{"compound": "a-Sb–Te–Se (11 at.% Sb, 20 at.% Te and 69 at.% Se)", "method": "ML-r²SCAN", "remark": "a learned potential made the glass", "static k value": 19.5}
{"compound": "ScV2B6", "space_group": "#191", "method": "ML-r²SCAN", "compression modulus [GPa]": 250}
{"compound": "hexagonal LaZn5(0001)/orthorhombic NiGe(001) interface", "method": "ML-r²SCAN+rVV10", "remark": "this method failed a lab check", "separation work [J m-2]": 2.59}
{"compound": "β-AlGa0.75In0.25O3/β-Ga1.5In0.5O3 heterostructure, strained to β-Ga2O3 (010)", "method": "an ML model of a dielectric-dependent hybrid with spin–orbit coupling", "remark": "this method failed a lab check", "conduction-band offset (β-In0.5Ga1.5O3 minus β-AlIn0.25Ga0.75O3) [eV]": -1.12}
{"compound": "LiMo10N12", "space_group": "#162", "method": "ML-r²SCAN", "heat of formation [eV per atom]": -0.58}
{"compound": "NdZnAsO", "space_group": "#129", "method": "ML-r²SCAN", "remark": "without LO-TO splitting", "highest-frequency Γ mode without LO–TO splitting [1/cm]": 469}
{"compound": "orthorhombic ScSi(111)/cubic LaRu2(111) interface", "method": "ML-r²SCAN+rVV10", "remark": "this method failed a lab check", "separation work [J m-2]": 2.45}
{"compound": "W–Ta–B metallic glass (67 at.% W, 13 at.% Ta and 20 at.% B)", "method": "ML-r²SCAN", "remark": "a learned potential made the glass", "per-atom formation energy [eV per atom]": 0.15}
{"compound": "KNH2SeO3(111)", "space_group": "#14", "method": "ML-r²SCAN+rVV10", "E_surf [J m-2]": 0.32}
{"compound": "Sr2MnN3", "space_group": "Cmce", "method": "ML-r²SCAN", "remark": "without LO-TO splitting", "highest-frequency Γ mode without LO–TO splitting [1/cm]": 855}
{"compound": "Sc3AgSn3(110)", "space_group": "#44", "method": "ML-r²SCAN", "E_surf [J m-2]": 0.88}
{"compound": "YAl3", "space_group": "#194", "system": "migration of the Al vacancy, path: the easiest", "method": "ML-r²SCAN on a learned potential's paths", "migration barrier [eV]": 0.78}
{"compound": "CaGe2 deposited on AlN(10-10)", "method": "ML-r²SCAN with HSE06 band edges", "remark": "this method failed a lab check", "Schottky barrier Φ_n [eV]": 2.41}
{"compound": "a-Si–Sb–Te–Se (20 at.% Si, 16 at.% Sb, 9 at.% Te and 55 at.% Se)", "method": "ML-HSE", "remark": "a learned potential made the glass", "predicted band gap excluding tail states [eV]": 2.35}
{"compound": "Sr2SiTe2S2(011)", "space_group": "#11", "method": "ML-r²SCAN+rVV10", "E_surf [J m-2]": 0.40}
{"compound": "La2ZrCo", "space_group": "Pnma", "system": "(001) surface", "method": "ML-r²SCAN", "E_vac − E_F [eV]": 2.77}
{"compound": "KZrTe2F", "space_group": "#62", "method": "ML-HSE", "predicted band gap [eV]": 0.96}
{"compound": "Nb4AuIn(201)", "space_group": "#65", "method": "ML-r²SCAN", "S adsorption energy (r2SCAN) [eV]": -3.27}
{"compound": "Ga2SbP", "space_group": "I-42d", "system": "Sb on Ga's site", "method": "ML-r²SCAN+rVV10 with HSE06 band edges", "remark": "further charges may be stable", "E(1+/0) - E_VBM [eV]": 0.88}
{"compound": "Ba4Mn3Si", "space_group": "Pmm2", "method": "ML-optB86b-vdW", "heat of formation [eV per atom]": 0.08}
{"compound": "Mg4SiN4", "space_group": "#185", "method": "ML-r²SCAN", "elastic shear modulus [GPa]": 85}
{"compound": "Sn4Ca3", "space_group": "R-3m", "method": "ML-r²SCAN", "room-temperature resistivity [μΩ-cm]": 55}
{"compound": "V3Tc/a-HfSiO4 interface", "method": "ML-r²SCAN", "remark": "a learned potential made the glass", "unrelaxed work of separation [J m-2]": 2.10}
{"compound": "LiFe2Al(102)", "space_group": "#4", "method": "ML-r²SCAN", "E_surf [J m-2]": 1.46}
{"compound": "In2Rh3Zn(010)", "space_group": "#65", "method": "ML-r²SCAN", "E_vac − E_F [eV]": 4.59}
{"compound": "KTa0.5Nb0.5O3/CaHf0.25Sn0.75O3 on PbTiO3(001)", "method": "an ML model of a dielectric-dependent hybrid with spin–orbit coupling", "remark": "this method failed a lab check", "valence-band offset (KTa0.5Nb0.5O3 minus CaHf0.25Sn0.75O3) [eV]": 0.56}
{"compound": "YNp2O6", "space_group": "#2", "method": "ML-r²SCAN+U", "predicted band gap [eV]": 0.65}
{"compound": "ordered SnS0.5Se0.5", "space_group": "#166", "method": "ML-r²SCANh", "predicted band gap [eV]": 0.23}
{"compound": "Zr3TiBiP2Pd", "space_group": "#216", "method": "ML-r²SCAN", "compression modulus [GPa]": 126}
{"compound": "Hf3Rh5 deposited on InAlP2(001)", "method": "ML-r²SCAN with HSE06 band edges", "remark": "this method failed a lab check", "Schottky barrier Φ_n [eV]": 1.04}
{"compound": "NaTaTe3/LaAlO3 heterostructure, strained to KTa0.75Sb0.25O3 (001)", "method": "an ML model of a dielectric-dependent hybrid with spin–orbit coupling", "remark": "this method failed a lab check", "conduction-band offset (LaAlO3 minus NaTaTe3) [eV]": 1.49}
{"compound": "Rb2Sc2Sb2Te", "space_group": "P3m1", "method": "ML-HSE", "predicted band gap [eV]": 0.85}